Estimates, from a fitted model

Columns: ML-estimated band gap [eV]; ML-estimated room-temperature thermal conductivity [W/m·K]
Rb3In7Te6O24 3.72, 1.27
CsTa3S2O12 3.94, 2.37
Cs3Na(CrO4)2 2.97, 1.28
PbAg2S2 1.18, 0.390
LaY2BrO4 5.15, 3.09
tetragonal SrInSe2F (P4/nmm) 1.86, 1.21
Na0.9K0.1LaC2O6 6.34, 1.84
K1.001Ba0.998PSe0.001O4 7.12, 1.74
Dy4Si3O4 0.78, 5.4
BaBe2I2Br4 5.29, 0.71
tetragonal Dy0.1VBi0.9O4 (I41/amd) 2.73, 2.15
Si0.3Ga2.7SbP2 1.49, 6.9
CBr3.8Cl0.2 3.69, 0.98
Y1.9La0.1S3 2.66, 1.84
Ge0.15Xe0.85 4.88, 1.11
Na2Ge2O5 4.85, 3.76
LiCaAlAs2 1.66, 4.26
MoAg2Cl6 1.79, 0.87
Ba2HfSnO6 4.63, 6.1
AgHgOBr 2.22, 0.79
BaRbBr3 6.26, 0.74
Yb2Te3 0.86, 1.16
Bi0.75Sb0.25Se2 0.80, 0.69
CrMgS3.2O0.8 1.74, 2.67